Predictions of a model fitted to DFT for possibly hypothetical materials:

Crystal; Space group; Case; Functional; Remark; Result
Pd3ZnB; Cc; (001) surface; ML-r²SCAN; -; work function 4.54 eV
cubic RuSi(110) with a tetragonal Zn3P2(100) overlayer; -; -; ML-r2SCAN+rVV10 with HSE06 band edges; -; valence offset (film less substrate) -0.34 eV
(010) Sm(NH2SO3)3·2H2O surface; P-1; from the bulk band edges; ML-r2SCAN+rVV10; 4f levels left out; ionization energy 7.47 eV
Ta4SiN3; Fmm2; -; ML-r²SCAN; -; predicted band gap 0.00 eV
Cd2SnSiP4; I-4; V_P; ML-r2SCAN with HSE06 band edges; further charges may be stable; transition level above valence band (0/-1) 1.20 eV
Mg8Te4SeS3; Pbcm; (011) surface, from the bulk band edges; ML-r2SCAN+rVV10; -; ionization energy 5.36 eV
L12 ScRh3(110) on top of orthorhombic AlGaN2(110) [wurtzite (10-10)], fit 2; -; -; ML-r2SCAN+rVV10 with HSE06 band edges; this method failed a lab check; electron barrier 2.16 eV
TiC(100)–ML WSSe (S side down) interface; -; -; ML-r2SCAN+rVV10; -; unrelaxed work of separation 0.43 J/m²